Machine-learning estimates for known or invented materials (not simulated directly).

With ML-r²SCAN, we obtain for a film of LuAu on HfSiO4 (remark: a learned potential made the glass) a unrelaxed work of separation of 2.15 J/m².

Calculations on Sb3Ta on amorphous Al2O3 with 4.5 O/nm² between them with ML-r²SCAN (remark: a learned potential made the glass) yield a unrelaxed work of separation of 1.64 J/m².

With ML-r²SCAN, we obtain for a film of crystalline Mo3WN4 on HfSiO4 (remark: a learned potential made the glass) a unrelaxed work of separation of 1.30 J/m².

With ML-r²SCAN, we obtain for crystalline Mo3TiN4 on amorphous ZrO2 (remark: a learned potential made the glass) a unrelaxed work of separation of 2.19 J/m².